All values below are estimates from a machine-learned model of what the named method would give, not calculations or measurements. Some random noise has been added.

ML-estimated r²SCAN | the PtGe/Si(001) interface with the In-on-Si substitution (remark: an idealized interface) | segregation energy | -1.06 eV
Method: ML-estimated HSE06; property: complex binding energy (neutral pair from neutral constituents, positive means attraction); structure: S on Si's site next to interstitial Sc in zinc-blende SiGe (F-43m, an ordered alloy); value: about 1.7 eV.
The binding energy of the complex for neutral pair from neutral constituents (> 0 is attractive) that ML-estimated HSE06 assigns to interstitial C next to interstitial Ru in wurtzite ZnO (P63mc) is about 3.82 eV.
For TiC(001) (rock salt type) covered first with Ti at 0.33 monolayer coverage and then with Mg(0001) (remark: this method has passed no lab check, and failed one on pairs that react), the work of separation (relaxed, with the impurity staying on whichever surface gives the lower energy) expected from ML-estimated r²SCAN+rVV10 is 2.1 J/m².
The work of separation (relaxed separated slabs minus the joined interface, per unit area, with the impurity on its preferred side) for the In(101)-on-HfO2(100) (polar orthorhombic hafnia structure) interface carrying Al at a dose of 1.3e15 cm^-2 (remark: not checked against measurements), according to ML-estimated r²SCAN, is 0.9 J/m².
For Sb substituting for Si at the junction of Sr and Si(111) (remark: an idealized interface), the segregation energy (energy change on moving the dopant from inside the semiconductor to its most stable interface site) expected from ML-estimated r²SCAN is -2.15 eV.
With ML-estimated r²SCAN, the segregation energy (best interface site versus semiconductor bulk, negative values favour pile-up) for As occupying one Si site at the buried interface of ScPd3 (relaxed from COD 1523568)-covered Si(111) (remark: an idealized interface) is about -0.8 eV.
Method: ML-estimated r²SCAN; property: interface segregation energy; structure: As occupying one Si site located at the Si(001)/Ta2AlC boundary (remark: an idealized interface); value: -1.1 eV.
Here the segregation energy (best interface site versus semiconductor bulk, negative values favour pile-up) for As on a host lattice site at an interface site in the PdSn (relaxed from COD 9008938)/Si(111) stack (remark: an idealized interface) is given by ML-estimated r²SCAN as about -0.51 eV.
Method: ML-estimated r²SCAN; property: segregation energy (final minus initial energy as the dopant leaves the semiconductor interior for the best interface site); structure: the LaSi2/SiGe(001) interface with interstitial Mn (remark: an idealized interface); value: about -1.25 eV.
The entry for Li in an interstitial position neighboring Hf substituting for Si in sinoite (disilicon dinitride oxide) records the ML-estimated HSE06 binding energy (positive if they attract) (between neutral defects) as 1.1 eV.
Based on ML-estimated HSE06, the binding energy (positive if they attract) (between neutral defects) for ruthenium replacing silicon adjacent to ruthenium replacing silicon (Ru_Si–Ru_Si) in zinc-blende SiGe (an ordered alloy) is estimated at 0.9 eV.
The binding energy (positive if they attract) (between neutral defects) for a vanadium interstitial defect next to a Si substitutional on Ga in beta-gallium(III) oxide (C2/m), according to ML-estimated HSE06, is -0.2 eV.
The separation energy per unit area (after relaxation, impurity kept on the side that minimizes the energy) obtained with ML-estimated r²SCAN+rVV10 for an overlayer of Cd(0001) on CoSi(110) (FeSi type) with 11.1 atoms of C per square nanometre at the buried interface (remark: this method has passed no lab check, and failed one on pairs that react) is about 0.7 J/m².
As for the bismuth-scandium pair (Bi_Si–Sc_Si) in zincblende SiGe (ordered alloy phase), the binding energy (> 0 is attractive) for neutral pair from neutral constituents with ML-estimated HSE06 comes out at 1.42 eV.
